A fitted model's guesses for materials that may not exist (not first-principles results):

a-Ni36P36Ta17B11 by ML-r2SCAN (remark: a learned potential made the glass) => density ρ 8.24 g/cc
Zn0.3125Hg0.6875Se/In0.25Al0.5625Ga0.1875As0.3125P0.6875 heterojunction, pseudomorphic on GaAs(001) by ML-HSE06 + spin-orbit coupling (remark: this method failed a lab check) => ΔEc (In0.25Al0.5625Ga0.1875As0.3125P0.6875 relative to Hg0.6875Zn0.3125Se) 1.26 eV
1L-SnS contacted by HfSiS by ML-r2SCAN+rVV10 => work of separation without relaxation 0.35 J m⁻²
In6CrO12 in R-3, (0001) surface by ML-r2SCAN => ionization potential (IP) 6.95 eV
CoGeNa2O4 in Pmn2_1, no. 31 by ML-r2SCAN+U => electron effective mass 0.43 mₑ
P6_3/mmc Ti(0001) on top of C2/m Sr2Ru3O10(110) by ML-r2SCAN+rVV10 (remark: this method failed a lab check) => work of separation 6.96 J m⁻²
As4Fe6Mg3O22Ru in Amm2, no. 38 by ML-r2SCAN+U => formation energy from the elements -1.77 eV/atom
amorphous 69.3SiO2-30.7Ta2O5 (mol%) by ML-r2SCAN (remark: a learned potential made the glass) => E_form -2.92 eV/atom
AlClF4 in P21/c by ML-r2SCAN => modulus of rigidity (G) 28.5 GPa
TiAl(101) on LiYF4(101) (scheelite structure) by ML-r2SCAN+rVV10 (remark: this method failed a lab check) => work of separation 0.66 J m⁻²
CaGa4O7 in Pmn2_1, no. 31, O-on-Ga antisite defect, in the growth that favours it most by ML-r2SCAN with HSE06 band edges (remark: further charges may be stable) => midgap formation energy 4.98 eV
a-Sb6Ge10Se84 by ML-r2SCAN+rVV10 (remark: a learned potential made the glass) => E_form -0.03 eV/atom